Machine-learning estimates, not calculations

Q: What does surrogate HSE give for the In–Cl complex (In_{Ga}–Cl_{N}) in GaN (remark: shallow levels aren't counted)?
A: The transition level above valence band (+2/0) is 2.89 eV.

Q: What does ML-predicted HSE give for the N–Fe complex (N_{i}–Fe_{i}) in AlN (remark: shallow levels aren't counted)?
A: The transition level above valence band (+2/+1) is 1.25 eV.

Task: estimate the ML-HSE result for the Si–Re complex (Si_{Hf}–Re_{Hf}) in m-HfO2 (remark: shallow levels aren't counted).
Answer: transition level above valence band (-1/-2) 4.93 eV

Q: What does surrogate HSE give for the Re–Ag complex (Re_{Al}–Ag_{Al}) in α-Al2O3 in R-3c (remark: shallow levels aren't counted)?
A: The transition level above valence band (0/-1) is 3.79 eV.

Q: What does ML-HSE give for the vacancy–P complex (V_{Si}–P_{O}) in alpha-quartz O2Si in P3_221 (remark: shallow levels aren't counted)?
A: The transition level above valence band (+1/0) is 3.57 eV.

Q: What does ML-estimated HSE give for the Cu–C complex (Cu_{i}–C_{B}) in cubic BN (remark: shallow levels aren't counted)?
A: The transition level above valence band (+3/+2) is 0.35 eV.

Task: estimate the surrogate HSE result for the Y–Mn complex (Y_{Zr}–Mn_{Zr}) in ordered Hf0.5Zr0.5O2 in Pc (ordered alloy) (remark: shallow levels aren't counted).
Answer: transition level above valence band (0/-1) 1.25 eV

Task: estimate the ML-estimated HSE result for the Bi–B complex (Bi_{Si}–B_{Si}) in 4H-CSi (remark: shallow levels aren't counted).
Answer: transition level above valence band (0/-2) 2.8 eV

Task: estimate the ML-predicted HSE result for the Mg–Lu complex (Mg_{Si}–Lu_{Si}) in β-N4Si3 in P6_3/m (remark: shallow levels aren't counted).
Answer: transition level above valence band (-1/-2) 1.52 eV